Crystal  Symmetry  System  Theory  Result
PdY  P-3m1  (0001) surface  ML-RPBE  E_ads of COOH (RPBE) -1.77 eV
TiSn(GaO3)2  R-3  (0001) surface  ML-RPBE  H adsorption energy (RPBE) 0.90 eV
Co3O  Pnma  (011) surface  ML-RPBE  S adsorption energy (RPBE) -1.33 eV
ordered Sc0.125In0.875N  Cm  (001) surface  ML-RPBE  O adsorption energy (RPBE) 1.61 eV
ThW2Si2C  P4/mmm  (001) surface  ML-RPBE  N adsorption energy (RPBE) -1.24 eV
Ni5PtZn2  P-4m2  (112) surface  ML-RPBE  N adsorption energy (RPBE) 0.00 eV
Ti2Fe2NiPtRh2  F-43m  (110) surface  ML-RPBE  O adsorption energy (RPBE) -1.34 eV
La3Rh13B2  P6/mmm  (11-20) surface  ML-DFT (r2SCAN)  Ead of O using r²SCAN -1.37 eV